Estimates from a network trained on simulations for real and hypothetical materials:

ML-r2SCAN+rVV10 with HSE06 band edges predicts that cubic RbI (100) deposited on monoclinic Ga₂O₃ (100) has a valence-band edge of RbI above that of Ga₂O₃ of 1.64 eV.